Neural-network predictions for real and hypothetical materials

With ML-hybrid DFT (HSE06), we obtain for Fe on the Hf site in orthorhombic hafnium dioxide (space group Pca2_1, no. 29) (remark: further charges may be stable) a (0/−1) level relative to the valence band maximum of 0.78 eV.